Machine-learning estimates, not calculations

Pm-3m TmMg(110) on P-3m1 TiSe2(0001) by ML-r²SCAN+rVV10 → separation work 2.2 J/m²
TaB2 (10-11)/Ti2N (110) interface by ML-r²SCAN+rVV10 → separation work 3.7 J/m²
RbCaF3 (100)/hexagonal CdS (11-20) interface by ML-r²SCAN+rVV10 → separation work 0.4 J/m²
Pt (110)/LaSn3 (110) interface by ML-r²SCAN+rVV10 → separation work 3.8 J/m²
Si (111)/K2O (111) interface by ML-r²SCAN+rVV10 → separation work 0.5 J/m²
Al(001) on Zr-ended SrZrO3(010) (orthorhombic perovskite structure) by ML-r²SCAN+rVV10 (remark: this method failed a lab check: a work of adhesion's change between two substrates) → ideal work of separation (W_sep) 1.2 J/m²
P-3m1 BaMg2Sb2(10-11) on Fm-3m Li3Sb(100) by ML-r²SCAN+rVV10 → separation work 0.9 J/m²
KAuO2 (010)/CdSnP2 (100) interface by ML-r²SCAN+rVV10 → separation work 0.2 J/m²
KZnF3 (100)/KMgF3 (100) interface by ML-r²SCAN+rVV10 → separation work 1.4 J/m²
Ti3InN (110)/Ti8C5 (0001) interface by ML-r²SCAN+rVV10 → separation work 4.3 J/m²
YCu5 (11-21)/ScB2 (0001) interface by ML-r²SCAN+rVV10 → separation work 4.6 J/m²
P4/nmm ThOTe(001) on F-43m ZnTe(100) by ML-r²SCAN+rVV10 → separation work 0.5 J/m²